Zn4Te3Se (P-43m), P on Se's site by ML-DFT-HSE06 (remark: further charges may be stable) → acceptor ionization energy (-/0) 0.1 eV
CaSc$_2$(SeO$_3$)$_4$ (P$\bar{1}$), Ca antisite on the Sc site by ML-DD-RSH-CAM (remark: further charges may be stable) → acceptor ionization energy (-/0) 1.7 eV
Ba$_2$ScO$_3$F (P4/nmm), missing F atom by ML-DFT-HSE06 (remark: further charges may be stable) → acceptor ionization energy (-/0) 4.5 eV
CdSe (P6/mmm), N on Se's site by ML-r2SCAN with HSE06 band edges (remark: further charges may be stable) → acceptor ionization energy (-/0) 0.2 eV
GaSe (R3m), Br on Se's site by ML-r2SCAN+rVV10 with HSE06 band edges (remark: further charges may be stable) → acceptor ionization energy (-/0) 1.3 eV
ordered ZnSe$_{0.8}$S$_{0.2}$ (P$\bar{6}$), Li atom occupying a Zn lattice site by ML-r2SCAN with HSE06 band edges (remark: further charges may be stable) → acceptor ionization energy (-/0) 0.1 eV
silver indium oxide (R$\bar{3}$m), In interstitial by ML-DFT-HSE06 (remark: further charges may be stable) → acceptor ionization energy (-/0) 2.0 eV
BeCdSn2As4 (I-4), Ge on As's site by ML-DD-RSH-CAM (remark: further charges may be stable) → acceptor ionization energy (-/0) 0.1 eV
Ba$_2$Ca$_2$Zn$_4$SiP$_6$ (P$\bar{3}$m1), Cu atom occupying a Ca lattice site by ML-DFT-HSE06 (remark: further charges may be stable) → acceptor ionization energy (-/0) 0.0 eV
Ca$_2$CrO$_4$ (Pnma), Fe atom occupying a Ca lattice site by ML-DFT-HSE06 (remark: further charges may be stable) → acceptor ionization energy (-/0) 3.2 eV
Ca$_2$CuAlAs$_2$Se (P2/m), Mg atom occupying an Al lattice site by ML-r2SCAN with HSE06 band edges (remark: further charges may be stable) → acceptor ionization energy (-/0) 0.0 eV
Rb$_2$CrSe$_3$ (C2/m), missing Cr atom by ML-DFT-HSE06 (remark: further charges may be stable) → acceptor ionization energy (-/0) 1.1 eV
SrCd$_2$(AsO$_4$)$_2$ (P2$_1$/c), missing As atom by ML-DD-RSH-CAM (remark: further charges may be stable) → acceptor ionization energy (-/0) 4.2 eV
Tl$_3$SbS$_3$ (R3m), Cl atom occupying a S lattice site by ML-r2SCAN+rVV10 with HSE06 band edges (remark: further charges may be stable) → acceptor ionization energy (-/0) 1.6 eV
silicon pyrophosphate (P6$_3$/m), B atom occupying a Si lattice site by ML-DFT-HSE06 (remark: further charges may be stable) → acceptor ionization energy (-/0) 1.6 eV
ZnSnAsP (I212121), Li on Zn's site by ML-DD-RSH-CAM (remark: further charges may be stable) → acceptor ionization energy (-/0) 0.0 eV
Y$_2$GaN$_3$ (P$\bar{6}$2m), N antisite on the Ga site by ML-r2SCAN with HSE06 band edges (remark: further charges may be stable) → acceptor ionization energy (-/0) 1.7 eV
strontium zinc silicate (C2/c), Zn antisite on the Sr site by ML-r2SCAN with HSE06 band edges (remark: further charges may be stable) → acceptor ionization energy (-/0) 4.9 eV
Nd$_8$Cr$_7$RuO$_{24}$ (P$\bar{1}$), Al atom occupying a Cr lattice site by ML-DFT-HSE06 (remark: further charges may be stable; 4f levels left out) → acceptor ionization energy (-/0) 1.3 eV
germanium disulfide (Fdd2), As atom occupying a Ge lattice site by ML-r2SCAN+rVV10 with HSE06 band edges (remark: further charges may be stable) → acceptor ionization energy (-/0) 2.0 eV
Ca$_4$B$_6$O$_{13}$ (I$\bar{4}$3m), N atom occupying an O lattice site by ML-DD-RSH-CAM (remark: further charges may be stable) → acceptor ionization energy (-/0) 4.8 eV
K$_3$Al$_2$As$_3$ (P2$_1$/m), O atom occupying an As lattice site by ML-r2SCAN+rVV10 with HSE06 band edges (remark: further charges may be stable) → acceptor ionization energy (-/0) 1.8 eV
Mg$_2$(La$_2$O$_4$)Br$_2$·2H$_2$O (C2/m), missing H atom by ML-DFT-HSE06 (remark: further charges may be stable) → acceptor ionization energy (-/0) 1.5 eV
BaSO4 (Pnma), As on O's site by ML-r2SCAN with HSE06 band edges (remark: further charges may be stable) → acceptor ionization energy (-/0) 4.0 eV
ordered Mg$_{0.25}$Cd$_{0.5}$Zn$_{0.25}$Te (I$\bar{4}$), Li atom occupying a Cd lattice site by ML-DFT-HSE06 (remark: further charges may be stable) → acceptor ionization energy (-/0) 0.1 eV
SrLa$_5$BiSe$_7$ (P1), Li atom occupying a Se lattice site by ML-r2SCAN with HSE06 band edges (remark: further charges may be stable) → acceptor ionization energy (-/0) 1.4 eV
Zn$_3$TeSe$_2$ (Cc), K atom occupying a Zn lattice site by ML-r2SCAN with HSE06 band edges (remark: further charges may be stable) → acceptor ionization energy (-/0) 0.3 eV
ordered K$_{0.5}$Na$_{0.5}$VMoO$_6$ (P1), F atom occupying an O lattice site by ML-r2SCAN with HSE06 band edges (remark: further charges may be stable) → acceptor ionization energy (-/0) 3.6 eV
Ca$_4$Sc$_2$Te$_2$Se$_5$ (R3), Sc antisite on the Ca site by ML-r2SCAN+rVV10 with HSE06 band edges (remark: further charges may be stable) → acceptor ionization energy (-/0) 2.0 eV
UTa$_2$OS$_6$Cl$_6$ (P$\bar{1}$), U antisite on the Ta site by ML-r2SCAN with HSE06 band edges (remark: further charges may be stable) → acceptor ionization energy (-/0) 1.4 eV
B3 magnesium sulfide, N atom occupying a S lattice site by ML-DD-RSH-CAM (remark: further charges may be stable) → acceptor ionization energy (-/0) 2.1 eV
BaCa$_2$SbAs (P4mm), missing As atom by ML-r2SCAN+rVV10 with HSE06 band edges (remark: further charges may be stable) → acceptor ionization energy (-/0) 2.1 eV